A machine-learned model estimated all of the following values to approximate the stated functional; they are not calculations or measurements. Some random noise has been added.

Within the surrogate HSE06 approximation, the pair binding energy (neutral defects, energy cost of separating the pair) for Pt_La-C_O in rhombohedral LaAlO₃ (#167) takes the value 1.83 eV.
Modelling a complex of the Zr interstitial and substitutional Cl on the S site (Zr_{i}–Cl_{S}) in 2H-MoS2 with surrogate HSE06, one finds that the complex binding energy (neutral defects, isolated defects minus complex) is 0.70 eV.
With surrogate HSE06, the binding energy of the complex for neutral defects (positive if bound) for interstitial Mn next to interstitial Ti in wurtzite AlN (P63mc) is 1.44 eV.
For the binding energy (positive = bound) for neutral defects for the (Se_N + C_N) complex in wurtzite AlN, the surrogate HSE06 value is 4.06 eV.
Note that the surrogate HSE06 binding energy of the complex (neutral defects, energy cost of separating the pair) for an antimony–iron defect pair (Sb$_{\mathrm{N}}$–Fe$_{\mathrm{i}}$) in β-Si$_{3}$N$_{4}$ is 1.3 eV.
Surrogate HSE06 predicts the pair binding energy (> 0 is attractive) for neutral defects for C at an interstitial site adjacent to Ni at an interstitial site in wurtzite ZnO (P63mc, #186) to be 2.8 eV.
The surrogate HSE06 E_bind (neutral defects, isolated defects minus complex) for P on O's site next to interstitial Ta in alpha-SnO (P4/nmm) is about 0.50 eV.
For the E_bind (isolated defects minus complex) for neutral defects of Al on B's site next to C on As's site in cubic BAs (F-43m), surrogate HSE06 yields 1.6 eV.
Estimated binding energy (neutral pair from neutral constituents, energy cost of separating the pair) for Zn on the Ga site complexed with W at an interstitial site ($\mathrm{Zn_{Ga}}$–$\mathrm{W_{i}}$) in wurtzite gallium(III) nitride (P6$_{3}$mc) (surrogate HSE06): about 3.62 eV.
Checked the surrogate HSE06 binding energy (positive if they attract) (between neutral defects) for P$_\text{O}$–Se$_\text{O}$ in hafnium orthosilicate (HfSiO$_{4}$) (I4$_{1}$/amd, tetragonal) and got 0.3 eV.
Using surrogate HSE06, we find that the binding energy of the complex for neutral defects (isolated defects minus complex) for the Cr-Cu pair (Cr_{i}–Cu_{i}) in indium monophosphide (InP) is 0.68 eV.
The surrogate HSE06 complex binding energy (positive means attraction) for neutral pair from neutral constituents for the complex formed by a substitutional sodium impurity at the hafnium site and a substitutional phosphorus impurity at the hafnium site in hafnium oxide (HfO2) (Pca2_1) is about 5.99 eV.
For the association energy (isolated defects minus complex) for neutral defects for a complex of a titanium vacancy and vanadium in an interstitial position in anatase titania, the surrogate HSE06 value is 8.8 eV.
Going by surrogate HSE06, the binding energy (positive if they attract) (between neutral defects) for a vacancy–cobalt defect pair (v_Al–Co_i) in B3 AlAs should be 3.96 eV.
Surrogate HSE06 puts the binding energy of the complex (positive if bound) for neutral pair from neutral constituents for a vacancy–Sb defect pair (V_Sc–Sb_Sc) in cubic Sc2O3 (Ia-3, no. 206) at about 6.47 eV.
With the surrogate HSE06 functional, the binding energy Eb (> 0 is attractive) for neutral pair from neutral constituents for S on As's site next to interstitial Ti in cubic BAs (F-43m) works out to 0.9 eV.
The association energy (> 0 is attractive) for neutral defects that surrogate HSE06 assigns to $\mathrm{Ru_{Mo}}$-$\mathrm{Nb_{Mo}}$ in molybdenite (molybdenum disulfide) (P6$_{3}$/mmc, No. 194) is 0.63 eV.
